Machine-learning estimates, not calculations

## calcium(110) with a titanium aluminide (101) overlayer
ML-r²SCAN+rVV10 results
work of separation: 1.62 J m-2

## ditantalum silicide (211) with a Ti2AlN(0001) overlayer
ML-r²SCAN+rVV10 results
work of separation: 4.97 J m-2

## sodium(110) with an α-W(111) overlayer
ML-r²SCAN+rVV10 results
work of separation: 1.47 J m-2

## RbLaS2(10-11) with a lutetium monosulfide (100) overlayer
ML-r²SCAN+rVV10 results
remark: this method failed a lab check: work of separation
work of separation: 0.44 J m-2

## MgPd(110) with an YCu5(0001) overlayer
ML-r²SCAN+rVV10 results
work of separation: 2.76 J m-2

## Fm-3m Au(110) on P42/mnm MoO2(100)
ML-r²SCAN+rVV10 results
work of separation: 0.74 J m-2

## CuZn(110) on YAlO3(010) (orthorhombic perovskite structure)
ML-r²SCAN+rVV10 results
remark: this method failed a lab check: a work of adhesion's change between two substrates
work of separation: 1.78 J m-2

## I4/mmm NbGa3(001) on I4/mmm Tb2O2Te(102)
ML-r²SCAN+rVV10 results
remark: this method failed a lab check: work of separation
work of separation: 1.27 J m-2

## AlB2-type yttrium disilicide (10-10) with a MgPd(100) overlayer
ML-r²SCAN+rVV10 results
work of separation: 3.35 J m-2

## indium monoselenide (0001) [P63/mmc] with a RbHoS2(11-20) overlayer
ML-r²SCAN+rVV10 results
work of separation: 0.26 J m-2

## nickel monoaluminide (110) with a tantalum(110) overlayer
ML-r²SCAN+rVV10 results
work of separation: 4.33 J m-2

## Na2PtO2(011) with a beryllium oxide (10-10) overlayer
ML-r²SCAN+rVV10 results
work of separation: 0.73 J m-2

## niobium diboride (11-20) with a niobium monoboride (010) overlayer
ML-r²SCAN+rVV10 results
work of separation: 4.81 J m-2

## zirconium disilicide (021) with a vanadium(110) overlayer
ML-r²SCAN+rVV10 results
work of separation: 4.23 J m-2

## copper niobium sulfide (100) with a SrHg(100) overlayer
ML-r²SCAN+rVV10 results
remark: this method failed a lab check: work of separation
work of separation: 1.83 J m-2

## copper gallium diselenide (110) with a CoPt(001) overlayer
ML-r²SCAN+rVV10 results
remark: this method failed a lab check: work of separation
work of separation: 2.38 J m-2

## BaAgSb(10-10) with a tetragonal hafnium oxide (001) overlayer
ML-r²SCAN+rVV10 results
work of separation: 0.61 J m-2

## zinc indium selenide (100) with a hafnium(10-11) overlayer
ML-r²SCAN+rVV10 results
remark: this method failed a lab check: work of separation
work of separation: 2.2 J m-2

## hexagonal boron nitride (0001) with an AuZn(110) overlayer
ML-r²SCAN+rVV10 results
remark: this method failed a lab check: work of separation
work of separation: 0.45 J m-2

## C2/m Gd3BiO3(100) on Pm-3m KTaO3(110)
ML-r²SCAN+rVV10 results
work of separation: 1.79 J m-2

## titanium(0001)/yttrium disilicate (110) interface
ML-r²SCAN+rVV10 results
remark: this method failed a lab check: a work of adhesion's change between two substrates
work of separation: 1.86 J m-2

## Pd3S(001) with a titanium diboride (0001) overlayer
ML-r²SCAN+rVV10 results
work of separation: 4.76 J m-2

## LiPb(11-20) with a dicobalt silicide (100) overlayer
ML-r²SCAN+rVV10 results
work of separation: 2.19 J m-2

## TiW(100) [bcc (100)] with a LaMg2(100) overlayer
ML-r²SCAN+rVV10 results
work of separation: 2.49 J m-2

## Bi2In4S9(001) with an α-W(110) overlayer
ML-r²SCAN+rVV10 results
remark: this method failed a lab check: work of separation
work of separation: 2.64 J m-2

## R-3 CaSnO3(10-14) on Fm-3m SrF2(110)
ML-r²SCAN+rVV10 results
work of separation: 1.19 J m-2

## Rh(111) on Zr-ended Zr2SnC(0001) (211 MAX structure)
ML-r²SCAN+rVV10 results
remark: this method has passed no lab check, and failed one on pairs that react
work of separation: 5.44 J m-2

## titanium disilicide (010) [Cmcm] with a TbMg(100) overlayer
ML-r²SCAN+rVV10 results
work of separation: 3.17 J m-2

## Nb3Se4(10-10) with a titanium trialuminide (112) overlayer
ML-r²SCAN+rVV10 results
work of separation: 1.62 J m-2

## iridium monosilicide (010) with a NdMg2(110) overlayer
ML-r²SCAN+rVV10 results
work of separation: 3.27 J m-2

## calcium oxide (100) with a lithium antimonide (100) overlayer
ML-r²SCAN+rVV10 results
work of separation: 0.9 J m-2

## I4/mmm TiAl3(001) on P42/mnm IrO2(110)
ML-r²SCAN+rVV10 results
work of separation: 4.76 J m-2